Q: What does ML-DFT-r2SCAN give for RhCo₂YB [P4/mmm, tetragonal]?
A: The formation energy from the elements is -0.39 eV/atom.

Q: What does ML-r2SCAN+rVV10 give for two-layer NbAgI₂ (remark: this method failed a lab check)?
A: The interfacial work of separation is 0.264 J m⁻².

Q: What does ML-DFT-r2SCAN give for YAu9Ga2 [R-3m]?
A: The Drude plasma frequency is 4.53 eV.

Q: What does ML-DFT-r2SCAN give for SnNi₂Sr₂P [P6₃/mmc, hexagonal]?
A: The estimated band gap E_g is 0.00 eV.

Q: What does ML-PBEsol+U give for Mn₄Cu₃ZnO₁₂ [P3̄m1, trigonal]?
A: The ε(0) is 21.5.

Q: What does ML-r2SCAN+U give for the (011̄) surface of Fe₂Cr₂YAcO₁₀ [P1̄, triclinic]?
A: The VBM depth below vacuum is 5.39 eV.

Task: estimate the ML-DFT-r2SCAN result for Cs4MgBi2 [Pbca].
Answer: shear modulus of elasticity 4.30 GPa

Q: What does ML-DFT-HSE06 give for AgNaF₂ [R3̄m, rhombohedral]?
A: The estimated band gap E_g is 3.39 eV.